Estimates for ideal, clean interfaces

Calculations on Fm-3m NdSb(100) on Fd-3m Lu2Ti2O7(100) with surrogate r²SCAN+rVV10 (remark: this method failed a lab check: work of separation) yield a separation work of 1.07 J m⁻².
With surrogate r²SCAN+rVV10, we obtain for a Cmcm SrSn(111)/P6_3/mmc Nb2AlC(0001) junction a separation work of 2.46 J m⁻².
Calculations on a Fm-3m Ir(110)/P6_3/mcm Ti5Si3(10-11) junction with surrogate r²SCAN+rVV10 yield a separation work of 6.01 J m⁻².
With surrogate r²SCAN+rVV10, we obtain for a P4_2/n Nb3Si(100)/4H SiC(11-20) junction (remark: this method failed a lab check: work of separation) a separation work of 3.32 J m⁻².
Calculations on a Fm-3m TiN(100)/P-6m2 TaN(10-11) junction with surrogate r²SCAN+rVV10 yield a separation work of 2.98 J m⁻².
Calculations on RuAl(110) on PtSi(011) (MnP structure) with surrogate r²SCAN+rVV10 (remark: this method has passed no lab check, and failed one on pairs that react) yield an ideal work of separation (W_sep) of 3.14 J m⁻².
Calculations on an I4_1/amd ThCl4(101)/I4/mcm SrS2(112) junction with surrogate r²SCAN+rVV10 yield a separation work of 0.71 J m⁻².
With surrogate r²SCAN+rVV10, we obtain for C2/m Ni3Sn4(100) on P63/mmc Er(0001) a separation work of 3.45 J m⁻².
With surrogate r²SCAN+rVV10, we obtain for a Cmcm AgCuS(001)/R-3m Ba2NF(01-12) junction a separation work of 0.96 J m⁻².
Calculations on a Fm-3m PbF2(111)/F-43m GaAs(111)B junction with surrogate r²SCAN+rVV10 yield a separation work of 0.49 J m⁻².
With surrogate r²SCAN+rVV10, we obtain for a F-43m YPtSb(100)/Cmcm InBr(010) junction a separation work of 0.88 J m⁻².
Calculations on P6/mmm TaB2(0001) on F-43m NiMnSb(100) with surrogate r²SCAN+rVV10 yield a separation work of 3.96 J m⁻².
With surrogate r²SCAN+rVV10, we obtain for a P6_3/mmc Ti(10-11)/Im-3m Cr(100) junction a separation work of 3.69 J m⁻².
Calculations on a P6_3/mmc NbSe2(0001)/P6_3/m Ba4Ta2O9(0001) junction with surrogate r²SCAN+rVV10 (remark: this method failed a lab check: work of separation) yield a separation work of 0.41 J m⁻².
Calculations on C2/m CuNbO3(021) on Fm-3m Li2Te(111) with surrogate r²SCAN+rVV10 yield a separation work of 0.75 J m⁻².
Calculations on C2/c Cu6Sn5(100) on P4/nmm PaAs2(001) with surrogate r²SCAN+rVV10 yield a separation work of 1.22 J m⁻².
With surrogate r²SCAN+rVV10, we obtain for a Pnnm NiSb2(101)/Pm-3m NdHg(111) junction a separation work of 2.06 J m⁻².
Calculations on a Fm-3m NdSe(100)/Cmcm KCuO2(010) junction with surrogate r²SCAN+rVV10 (remark: this method failed a lab check: work of separation) yield a separation work of 1.75 J m⁻².
With surrogate r²SCAN+rVV10, we obtain for Pnma Na2S5(110) on Fm-3m NaCl(100) a separation work of 0.21 J m⁻².
With surrogate r²SCAN+rVV10, we obtain for R-3m As(0001) on Fm-3m Al(110) a separation work of 0.75 J m⁻².
Calculations on a P-3m1 HfTe2(0001)/R-3m TlErS2(0001) junction with surrogate r²SCAN+rVV10 (remark: this method failed a lab check: work of separation) yield a separation work of 0.24 J m⁻².
Calculations on a P-3m1 NiTe2(0001)/R-3m RbErS2(0001) junction with surrogate r²SCAN+rVV10 (remark: this method failed a lab check: work of separation) yield a separation work of 0.32 J m⁻².
Calculations on a P6_3/mmc Zr2InN(0001)/Pa-3 PdAs2(111) junction with surrogate r²SCAN+rVV10 yield a separation work of 3.76 J m⁻².
Calculations on I41/amd Mo2N(001) on Cmce Bi2TeO6(010) with surrogate r²SCAN+rVV10 (remark: this method failed a lab check: work of separation) yield a separation work of 2.58 J m⁻².
Calculations on Fd-3m LaRh2(100) on Pnma InSbS3(001) with surrogate r²SCAN+rVV10 (remark: this method failed a lab check: work of separation) yield a separation work of 2.13 J m⁻².
With surrogate r²SCAN+rVV10, we obtain for an I4_1/amd Sn(110)/P6_3mc KSnAs(10-10) junction (remark: this method failed a lab check: work of separation) a separation work of 0.65 J m⁻².
With surrogate r²SCAN+rVV10, we obtain for a P6_3/mmc MnSb(10-10)/F-43m GaAs(110) junction (remark: this method failed a lab check: work of separation) a separation work of 1.33 J m⁻².
With surrogate r²SCAN+rVV10, we obtain for a P6_3/mmc Er(0001)/P4/mmm FePt(100) junction a separation work of 4.34 J m⁻².
With surrogate r²SCAN+rVV10, we obtain for a P4/mmm Ba2Nb5O9(001)/R-3m Pt3Te4(0001) junction a separation work of 1.09 J m⁻².
Calculations on a Fm-3m Ir2P(111)/Pnma Ir2Si(001) junction with surrogate r²SCAN+rVV10 yield a separation work of 3.54 J m⁻².
With surrogate r²SCAN+rVV10, we obtain for a C2/m TaTe2(20-1)/Pm-3m YMg(100) junction a separation work of 1.84 J m⁻².
With surrogate r²SCAN+rVV10, we obtain for a Pnma NaMgF3(010)/R-3m CaCN2(01-12) junction a separation work of 0.94 J m⁻².